According to ML-r2SCAN with HSE06 band edges, Mg on Al's site in AlPSe4 [I-4] (in the growth that favours it most) (remark: further charges may be stable) has a defect formation energy E^f for a mid-gap Fermi level of 0.37 eV.
At the ML-r2SCAN with HSE06 band edges level, Eu on Ca's site in Sr2CaO3 [P-3m1] (in the growth that favours it most) (remark: further charges may be stable) shows a defect formation energy E^f for a mid-gap Fermi level of -0.60 eV.